Estimates for ideal, clean interfaces

AcH$_2$(110)/Ir(100) | surrogate r2SCAN+rVV10 | ideal work of separation (W$_{sep}$) 2.55 J m-2
Fd-3m Ag2MoO4(111) on P63mc GaN(0001)A | surrogate r2SCAN+rVV10 | ideal work of separation (W$_{sep}$) 1.75 J m-2
Mg(0001)/YPt$_3$(110) | surrogate r2SCAN+rVV10 | ideal work of separation (W$_{sep}$) 3.74 J m-2
Ir$_3$Si(110)/PtGe(001) | surrogate r2SCAN+rVV10 | ideal work of separation (W$_{sep}$) 3.64 J m-2
MgAg(110)/ZrRh$_3$(110) | surrogate r2SCAN+rVV10 | ideal work of separation (W$_{sep}$) 3.25 J m-2
Fm-3m TaC(100) on Fm-3m YP(100) | surrogate r2SCAN+rVV10 | ideal work of separation (W$_{sep}$) 1.13 J m-2
Mo$_2$GaC(0001)/Cr$_5$B$_3$(101) | surrogate r2SCAN+rVV10 | ideal work of separation (W$_{sep}$) 5.77 J m-2
P63/mmc Tm(10-11) on Pm-3m FeRh(111) | surrogate r2SCAN+rVV10 | ideal work of separation (W$_{sep}$) 3.75 J m-2